Neural-network predictions:

Within ML-DFT (r2SCAN), Pt5ZnP [P4/mmm] is found to have a cohesive energy per atom with spin-orbit coupling (SOC) of 4.84 eV/atom.